Machine-learning estimates, not calculations

Calculations on CoSi2(110)/Ir3Si(101) with ML-r²SCAN+rVV10 yield a work of separation of 4.49 J/m².

With ML-r²SCAN+rVV10, we obtain for Pt(111)/LiGa(110) a work of separation of 3.54 J/m².

With ML-r²SCAN+rVV10, we obtain for Ga(111)/CuAu(001) a work of separation of 2.74 J/m².

With ML-r²SCAN+rVV10, we obtain for Pm-3n Nb3Au(110) on Fm-3m DyH2(110) a work of separation of 2.55 J/m².

With ML-r²SCAN+rVV10, we obtain for Ti2Se(110)/NdCd(110) a work of separation of 2.47 J/m².

With ML-r²SCAN+rVV10, we obtain for Mo(110)/Nb3Si2(111) a work of separation of 4.36 J/m².

Calculations on R-3m RbLaS2(10-14) on P4/nmm CaHI(001) with ML-r²SCAN+rVV10 yield a work of separation of 0.25 J/m².

Calculations on MgH2(100)/hexagonal BN(0001) with ML-r²SCAN+rVV10 yield a work of separation of 0.2 J/m².

With ML-r²SCAN+rVV10, we obtain for Be(10-11)/Ti(10-11) a work of separation of 3.96 J/m².

Calculations on Nb(111)/ZrB12(111) with ML-r²SCAN+rVV10 yield a work of separation of 5.37 J/m².

Calculations on PrOCl(001)/Sb2Se3(101) with ML-r²SCAN+rVV10 yield a work of separation of 0.25 J/m².

Calculations on ThIr5(10-10)/ZnGeP2(100) with ML-r²SCAN+rVV10 (remark: this method failed a lab check: work of separation) yield a work of separation of 3.19 J/m².

With ML-r²SCAN+rVV10, we obtain for TaB2(10-12)/Er(0001) a work of separation of 3.98 J/m².

Calculations on FeAl3Si2(100)/Ag3Sn(021) with ML-r²SCAN+rVV10 yield a work of separation of 1.8 J/m².

With ML-r²SCAN+rVV10, we obtain for ZrCoBi(110)/hexagonal CuAlO2(10-10) a work of separation of 0.92 J/m².

With ML-r²SCAN+rVV10, we obtain for ScSb(100)/SrSnO3(010) (remark: this method failed a lab check: work of separation) a work of separation of 2.05 J/m².

With ML-r²SCAN+rVV10, we obtain for I4/mmm NbPd3(001) on P4mm BaTiO3(100) (remark: this method failed a lab check: work of separation) a work of separation of 2.87 J/m².

Calculations on I4/mmm Gd2BiO2(103) on Im-3m Nb(110) with ML-r²SCAN+rVV10 yield a work of separation of 2.64 J/m².

Calculations on NiSb(0001)/Mo3Si(111) with ML-r²SCAN+rVV10 yield a work of separation of 4.77 J/m².

Calculations on Tl(0001)/AlN(0001)A with ML-r²SCAN+rVV10 (remark: this method failed a lab check: work of separation) yield a work of separation of 1.49 J/m².

With ML-r²SCAN+rVV10, we obtain for CoPt(001)/TaP(103) a work of separation of 4.12 J/m².

Calculations on Pd3Sn(111)/Ir(100) with ML-r²SCAN+rVV10 yield a work of separation of 4.05 J/m².

Calculations on K2SnCl6(111)/tetragonal HfO2(101) with ML-r²SCAN+rVV10 yield a work of separation of 0.49 J/m².

With ML-r²SCAN+rVV10, we obtain for ZrSi2(001)/CsF(100) (remark: this method failed a lab check: work of separation) a work of separation of 0.63 J/m².

With ML-r²SCAN+rVV10, we obtain for R-3m Pt3Te4(0001) on I-42d SiO2(001) (remark: this method failed a lab check: work of separation) a work of separation of 0.55 J/m².

With ML-r²SCAN+rVV10, we obtain for Ti3Se4(10-10)/CuAl(11-2) a work of separation of 1.46 J/m².

Calculations on Hf2S(10-10)/FeCo(110) with ML-r²SCAN+rVV10 yield a work of separation of 3.24 J/m².

Calculations on P63/mmc Ru2B3(10-10) on Fm-3m LaMg3(110) with ML-r²SCAN+rVV10 yield a work of separation of 3.3 J/m².

With ML-r²SCAN+rVV10, we obtain for LaNi2(100)/AlInN2(010) [wurtzite (10-10)] (remark: this method failed a lab check: work of separation) a work of separation of 3.06 J/m².

Calculations on PtSe2(0001)/Ca2PI(0001) with ML-r²SCAN+rVV10 (remark: this method failed a lab check: work of separation) yield a work of separation of 0.17 J/m².

With ML-r²SCAN+rVV10, we obtain for YB2(10-11)/OsSb2(101) (remark: this method failed a lab check: work of separation) a work of separation of 2.53 J/m².

Calculations on Fm-3m Cu(100) on I4/mmm WSi2(110) with ML-r²SCAN+rVV10 yield a work of separation of 3.45 J/m².